Surrogate-model predictions

crystal, theory, remark, W_sep [J m⁻²]
I4/mmm Pt2Si(112) on I4/mmm Bi2O2Te(103), estimated r2SCAN+rVV10, this method failed a lab check: work of separation, 1.3
Pnma IrGe(001) on Im-3m Mo(110), estimated r2SCAN+rVV10, -, 4.26
hexagonal Pt2Si3 (0001)/orthorhombic AgCuS (001) junction, estimated r2SCAN+rVV10, this method failed a lab check: work of separation, 2.14
tetragonal Zr2Ni (110)/anti-ThCr2Si2-type Gd2BiO2 (001) junction, estimated r2SCAN+rVV10, -, 2.97
cubic LaSn3 (110)/PbFCl-type NdOCl (001) junction, estimated r2SCAN+rVV10, this method failed a lab check: work of separation, 0.46
orthorhombic CoGe2 (201)/cubic Co2MnSi (110) junction, estimated r2SCAN+rVV10, -, 3.38
cubic FeRh (100)/rhombohedral SmSI (0001) junction, estimated r2SCAN+rVV10, this method failed a lab check: work of separation, 0.69
monoclinic HfTe3 (001)/L12 VRh3 (100) junction, estimated r2SCAN+rVV10, -, 2.23
R-3m Bi(01-12) on Pnma BaCl2(100), estimated r2SCAN+rVV10, this method failed a lab check: work of separation, 0.28
triclinic Bi4O7 (010)/rhombohedral RbLaSe2 (0001) junction, estimated r2SCAN+rVV10, -, 0.78
Cmcm Nb2B3(010) on Pm-3m YbHg(100), estimated r2SCAN+rVV10, -, 2.64
orthorhombic VB (010)/kagome CoSn (10-10) junction, estimated r2SCAN+rVV10, -, 3.76
Fm-3m ZrB12(110) on Fm-3m Co(110), estimated r2SCAN+rVV10, -, 5.15
fcc Al (111)/cubic CsAu (110) junction, estimated r2SCAN+rVV10, this method failed a lab check: work of separation, 0.99
P6/mmm FeSn(0001) on P6/mmm SrPd5(0001), estimated r2SCAN+rVV10, -, 3.82
Im-3m Nb(111) on Fm-3m ThO2(110), estimated r2SCAN+rVV10, this method failed a lab check: work of separation, 1.94
P6/mmm NdGa2(0001) on Fm-3m Ag(100), estimated r2SCAN+rVV10, -, 2.16
cubic TmAu (111)/rhombohedral MgTiO3 (0001) junction, estimated r2SCAN+rVV10, this method failed a lab check: work of separation, 2.23
trigonal Ta2C (10-10)/rock-salt NaI (100) junction, estimated r2SCAN+rVV10, this method failed a lab check: work of separation, 0.95
hexagonal Sc2O2S (0001)/post-perovskite CaPtO3 (001) junction, estimated r2SCAN+rVV10, -, 1.05
cubic Pd3Sn (100)/tetragonal LaOF (100) junction, estimated r2SCAN+rVV10, this method failed a lab check: work of separation, 0.94
Cmcm HfGe2(021) on Im-3m Nb(110), estimated r2SCAN+rVV10, -, 3.38
hexagonal WC (11-20)/trigonal SrSb2O6 (10-11) junction, estimated r2SCAN+rVV10, this method failed a lab check: work of separation, 2.75
rhombohedral CuInO2 (11-20)/PbFCl-type NdOCl (001) junction, estimated r2SCAN+rVV10, -, 0.57